SrGeO3/PbSnO3 on GdScO3(001)
functional: an ML model of a dielectric-dependent hybrid + SOC
remark: this method failed a lab check
hole barrier from the first layer into the second: -0.41 eV

AgNbO3/Ba0.5Sr0.5Zr0.75Sn0.25O3 heterojunction on KTaO3(001)
functional: an ML model of a dielectric-dependent hybrid + SOC
remark: this method failed a lab check
hole barrier from the first layer into the second: 1.24 eV

PbSn0.5Ti0.5O3/LaAl0.25Lu0.75O3 heterojunction on LaScO3(001)
functional: an ML model of a dielectric-dependent hybrid + SOC
remark: this method failed a lab check
hole barrier from the first layer into the second: 0.30 eV

KNb0.5Sb0.5O3/PbZrO3 heterojunction on AgTa0.25Nb0.75O3(001)
functional: an ML model of a dielectric-dependent hybrid + SOC
remark: this method failed a lab check
hole barrier from the first layer into the second: -1.35 eV

β-Al1.5In0.25Ga0.25O3/β-Al0.5In0.25Ga1.25O3 heterojunction on β-Al0.75Ga1.25O3(010)
functional: an ML model of a dielectric-dependent hybrid + SOC
remark: this method failed a lab check
hole barrier from the first layer into the second: -0.31 eV

AgNbO3/PbHf0.25Ge0.75O3 heterojunction on SrSnO3(001)
functional: an ML model of a dielectric-dependent hybrid + SOC
remark: this method failed a lab check
hole barrier from the first layer into the second: 0.02 eV

Ca0.5Pb0.5Zr0.5Hf0.5O3/KTa0.25Nb0.75O3 heterojunction on Ca0.5Pb0.5Zr0.5Hf0.5O3(001)
functional: an ML model of a dielectric-dependent hybrid + SOC
remark: this method failed a lab check
hole barrier from the first layer into the second: 0.78 eV

LaGaO3/BiAlO3 heterojunction on KNbO3(001)
functional: an ML model of a dielectric-dependent hybrid + SOC
remark: this method failed a lab check
hole barrier from the first layer into the second: -0.63 eV

Ca0.5Pb0.5Zr0.75Sn0.25O3/BaHf0.75Sn0.25O3 heterojunction on NdGaO3(001)
functional: an ML model of a dielectric-dependent hybrid + SOC
remark: this method failed a lab check
hole barrier from the first layer into the second: 1.58 eV

BaSn0.5Ti0.5O3/LaScO3 heterojunction on Ba0.5Ca0.5TiO3(001)
functional: an ML model of a dielectric-dependent hybrid + SOC
remark: this method failed a lab check
hole barrier from the first layer into the second: -0.42 eV

BaHf0.5Ge0.5O3/Ba0.5Pb0.5Sn0.5Ti0.5O3 heterojunction on Ba0.5Sr0.5HfO3(001)
functional: an ML model of a dielectric-dependent hybrid + SOC
remark: this method failed a lab check
hole barrier from the first layer into the second: -0.53 eV

β-Al0.75In0.25GaO3/β-Al0.75In0.5Ga0.75O3 on β-Al1.25Ga0.75O3(010)
functional: an ML model of a dielectric-dependent hybrid + SOC
remark: this method failed a lab check
hole barrier from the first layer into the second: -0.05 eV

KTa0.5Sb0.5O3/Ba0.5Pb0.5SnO3 heterojunction on La0.5Y0.5ScO3(001)
functional: an ML model of a dielectric-dependent hybrid + SOC
remark: this method failed a lab check
hole barrier from the first layer into the second: -0.56 eV

β-Al0.75In0.25GaO3/β-Al0.5In0.5GaO3 heterojunction on β-In0.25Ga1.75O3(010)
functional: an ML model of a dielectric-dependent hybrid + SOC
remark: this method failed a lab check
hole barrier from the first layer into the second: -0.16 eV

AgTa0.5Nb0.5O3/BaTiO3 heterojunction on CaTiO3(001)
functional: an ML model of a dielectric-dependent hybrid + SOC
remark: this method failed a lab check
hole barrier from the first layer into the second: 0.62 eV

β-(Al0.75Ga0.25)2O3/β-AlIn0.25Ga0.75O3 heterojunction on β-Ga2O3(−201)
functional: an ML model of a dielectric-dependent hybrid + SOC
remark: this method failed a lab check
hole barrier from the first layer into the second: -0.32 eV